Predictions of a model fitted to DFT.

According to ML-r2SCAN+rVV10, the Na2Pb3Se4(31-2) surface (C2/m, No. 12) has a VBM depth below vacuum of 4.6 eV.
At the ML-r2SCAN+rVV10 with HSE06 band edges level, the Nb4O5(100) (P42/nmc)/CuGaTe2(103) (I-42d) contact (remark: this method failed a lab check) shows a φBn of 0.8 eV.
According to ML-DFT-r2SCAN, RbLi2MgAl2H11 (P-1) has a CBM effective mass of 0.7 m0.
According to ML-DFT-r2SCAN, the Mn4NiSn3(110) surface (I4/mmm, No. 139) has a surface energy of 0.9 J m⁻².
At the ML-r2SCAN+rVV10 level, BaGeLi2SSe3 (Cm, No. 8) shows an effective mass of a hole (m*h) of 0.8 m0.
At the ML-r2SCAN with HSE06 band edges level, interstitial H in La2CuReO7 (R3m) (remark: further charges may be stable) shows a charge-state transition level (+1/0) referenced to the VBM of 1.2 eV.
According to ML-r2SCAN+U and HSE06, C22H24N4O4Zn (P-1) has a static dielectric constant of 4.0.
According to ML-DFT-HSE06, O7Pr3Ta (P1, No. 1) (remark: 4f levels left out) has a predicted band gap Eg of 5.2 eV.
According to ML-r2SCAN+rVV10 with HSE06 band edges, Cu(001) on BaO(110) (rock salt structure) has a φBn of 0.8 eV.
At the ML-r2SCAN+rVV10 level, Pm-3m Ti3InN(100) on I4/mmm TiAl3(001) (remark: this method failed a lab check) shows a work of separation per unit area of 3.6 J m⁻².
According to an ML model of a dielectric-dependent hybrid+SOC, KNbO3/Sr0.5Pb0.5Hf0.75Ge0.25O3, (001) orientation, at the in-plane lattice constant of Ba0.5Ca0.5SnO3 (remark: this method failed a lab check) has a barrier height for holes going from KNbO3 to Sr0.5Pb0.5Hf0.75Ge0.25O3 of -0.7 eV.
According to ML-r2SCAN+rVV10, two-layer CoI3 (remark: this method failed a lab check) has a separation energy per unit area of 0.24 J m⁻².